The numbers that follow are not calculations or measurements: all are machine-learned estimates of what the specified method would give. Some random noise has been added.

The value we adopt for the ML-HSE06 hybrid DFT pairing energy (neutral pair from neutral constituents, isolated defects minus complex) of a defect pair of an Al substitutional on Hf and an In substitutional on Hf in HfSiO4 (hafnium silicate) (I4_1/amd) is 0.8 eV.
Entry for the Si_Ge substitutional defect at the Lu5Si3 (relaxed from COD 7222809)/Ge(100) interface (remark: an idealized interface): ML-r2SCAN meta-GGA interface segregation energy (referenced to the dopant inside the semiconductor, negative if the best interface site attracts it) = about -0.3 eV.
As for the complex formed when interstitial Zr joins a cluster of two As substituted next to a vacancy in diamond cubic Si (Fd-3m), the attachment energy (one extra neutral interstitial joining a neutral cluster, positive if bound) with ML-HSE06 hybrid DFT comes out at 2.3 eV.
Using ML-HSE06 hybrid DFT, we find that the binding energy (positive if they attract) (between neutral defects) for the Ba-Ag pair (Ba_Si–Ag_Hf) in zircon-type HfSiO₄ is 0.8 eV.
We report the ML-HSE06 hybrid DFT binding energy Eb for neutral pair from neutral constituents (positive = bound) for a vacancy of N next to Bi on N's site in beta-Si3N4 (P63/m) as about 1.9 eV.
Modelling interstitial Cr next to interstitial Hf in zinc-blende SiGe (F-43m, an ordered alloy) with ML-HSE06 hybrid DFT, one finds that the binding energy (positive if they attract) (between neutral defects) is 0.8 eV.
For the segregation energy (negative when the best interface site is more stable than a site inside the semiconductor) for an interface between TaGe2 and Ge(110) containing substitutional Sb on the Ge site (remark: an idealized interface), the ML-r2SCAN meta-GGA value is about -1.1 eV.
The entry for a Pd–O defect pair ($\mathrm{Pd_{i}}$–$\mathrm{O_{Si}}$) in Si (silicon) records the ML-HSE06 hybrid DFT binding energy (positive if they attract) (between neutral defects) as about 1.97 eV.
